Surrogate-model predictions

Task: estimate the surrogate r²SCAN+rVV10 result for MgCN$_2$(01-12) on SnO$_2$(110).
Answer: ideal work of separation (W$_{sep}$) 0.9 J/m^2

Q: What does surrogate r²SCAN+rVV10 give for YGe$_3$(010) on MgTe(11-20) (remark: this method failed a lab check: work of separation)?
A: The ideal work of separation (W$_{sep}$) is 0.7 J/m^2.

Q: What does surrogate r²SCAN+rVV10 give for Co$_2$MnSn(100) on SiGe(110) (remark: this method failed a lab check: work of separation)?
A: The ideal work of separation (W$_{sep}$) is 3.5 J/m^2.

Q: What does surrogate r²SCAN+rVV10 give for SrSn(111) on SnS$_2$(0001) (remark: this method failed a lab check: work of separation)?
A: The ideal work of separation (W$_{sep}$) is 1 J/m^2.

Task: estimate the surrogate r²SCAN+rVV10 result for PbS(100) on BaSnO$_3$(110).
Answer: ideal work of separation (W$_{sep}$) 0.9 J/m^2

Task: estimate the surrogate r²SCAN+rVV10 result for P6/mmm LaZn5(0001) on Pm-3m PrHg(110).
Answer: ideal work of separation (W$_{sep}$) 2.2 J/m^2

Task: estimate the surrogate r²SCAN+rVV10 result for NdGa$_2$(10-12) on SrAgP(10-10) (remark: this method failed a lab check: work of separation).
Answer: ideal work of separation (W$_{sep}$) 1.7 J/m^2

Task: estimate the surrogate r²SCAN+rVV10 result for Re(0001) on Nb$_3$Pt(100).
Answer: ideal work of separation (W$_{sep}$) 5 J/m^2